Neural-network predictions for real and hypothetical materials (not first-principles results):

ML-r2SCAN run on MgZrTiAl3Cr3 (space group Pnma) finished: G = 64 GPa
ML-HSE06 on a learned potential's paths run on K2PtCl4 (space group P4/mmm), Cl vacancy migration, ion charge: -1, path: the easiest finished: E_mig = 0.51 eV
ML-r2SCAN+rVV10 run on YCl3 (space group C2/m), (10-1) surface plane finished: valence band maximum below the vacuum level = 8.37 eV
ML-HSE06 run on LaMo2O6 (space group C2/m), (001) surface plane, from the bulk band edges finished: valence band maximum below the vacuum level = 3.17 eV
ML-r2SCAN run on Sc3Ni2Si2 (space group Pbcm), (110) surface plane finished: work function Φ = 3.56 eV
ML-r2SCAN run on Pd3Sn (space group Pm-3m), (211) surface plane finished: work function Φ = 4.53 eV
ML-r2SCAN+rVV10 with HSE06 band edges run on cubic SnF3(100) deposited on tetragonal SrHBr(001) finished: VBO (SnF3 − SrHBr) = -1.41 eV
ML-r2SCAN on a learned potential's paths run on Ti3Ru3AsP2 (space group P-62m), Ru vacancy migration, path: the easiest finished: E_mig = 2.52 eV
ML-r2SCAN+rVV10 run on H10C12Br2N4Cl (space group Cmm2) finished: hole effective mass m_h* = 5.1 m_e
ML-r2SCAN+rVV10 with HSE06 band edges run on monoclinic La2Si2O7(001) deposited on trigonal Te(10-10) finished: VBO (La2Si2O7 − Te) = -2.94 eV
ML-r2SCAN+rVV10 run on non-crystalline Se0.73Ge0.18As0.05Sb0.04 (remark: a learned potential made the glass) finished: elastic modulus = 13.7 GPa
ML-r2SCAN+rVV10 run on C4H8Cl2CdN8 (space group P-1) finished: hole effective mass m_h* = 6.7 m_e